Approximate values: calculated results with some random noise added.

Our approximate DFT-r2SCAN estimate of the substitutional impurity energy in the first atomic plane of germanium, referenced to the principal interfacial site for the GaAs/Ge(110) heterojunction with Zn replacing an interfacial Ge atom (1.46·10¹⁴ at./cm²) is about 0.03 eV.
[approximate DFT-HSE06] The energy at an interstitial site in the interface with respect to the main interfacial site for an interstitial hydrogen atom at the interface of Al$_{0.5}$Ga$_{0.5}$As grown on (001)-oriented GaAs (1.56·10¹⁴ at./cm²) is 0.0 eV.
With approximate DFT-r2SCAN, the ΔE vs. main interface site (As site, GaAs atomic layer 1) for substitutional N on the As site at the AlAs/GaAs(001) interface (1.56·10¹⁴ at./cm²) is about 0.6 eV.
The approximate DFT-r2SCAN number for the energy change on moving the dopant from the main interface site to the Si lattice site in the seventh atomic layer on the Si side of Tl in place of Si at the interface of GaP on Si(001) (1.69×10¹⁴ per cm²) is 0.61 eV.
For the energy at an interstitial site in the interface with respect to the main interfacial site of Cl as an interstitial at the interface of Ge on Si(111) (1.95×10¹⁴ per cm²) (remark: another sort of site lies lower), approximate DFT-HSE06 yields 0.0 eV.
System: Si in place of Al, Ga or In at the interface of In0.5Al0.5As on In0.5Ga0.5As(001) (1.44×10¹⁴ per cm²); functional: approximate DFT-HSE06; E$_{rel}$ (In site, In$_{0.5}$Al$_{0.5}$As interior, main interface site = 0): 0.18 eV.
The table lists the approximate DFT-HSE06 E$_{rel}$ (Si site, Si$_{0.75}$Ge$_{0.25}$ interior, main interface site = 0) for magnesium substituted for germanium or silicon at the interface of Si$_{0.75}$Ge$_{0.25}$ grown on Si(110) (1.19·10¹⁴ at./cm²) (remark: another sort of site lies lower; the alloy is an ordered stand-in) as -0.1 eV.
The approximate DFT-r2SCAN number for the E$_{rel}$ (Al site, AlAs interior, main interface site = 0) of interfacial Zn occupying Al or Ga lattice sites in the AlAs/GaAs(001) heterostructure (1.56·10¹⁴ at./cm²) is about 0.20 eV.
In approximate DFT-r2SCAN, the E$_{rel}$ (Ge site, Si$_{0.5}$Ge$_{0.5}$ interior, main interface site = 0) associated with substitutional Bi on Ge or Si sites at the Si$_{0.5}$Ge$_{0.5}$/Ge(001) interface (1.55·10¹⁴ at./cm²) (remark: the alloy is an ordered stand-in) is 0.00 eV.
According to approximate DFT-r2SCAN, the ΔE vs. main interface site (Ge site, Si$_{0.5}$Ge$_{0.5}$ atomic layer 1) for Pb in place of Ge or Si at the interface of Si0.5Ge0.5 on Ge(001) (1.55×10¹⁴ per cm²) (remark: the alloy is an ordered stand-in) equals about 0.04 eV.
As for magnesium substituted for germanium or silicon at the interface of Si$_{0.75}$Ge$_{0.25}$ grown on Si(110) (1.19·10¹⁴ at./cm²) (remark: another sort of site lies lower; the alloy is an ordered stand-in), the substitutional impurity energy in the first atomic plane of silicon, referenced to the principal interfacial site with approximate DFT-r2SCAN comes out at about 0.04 eV.
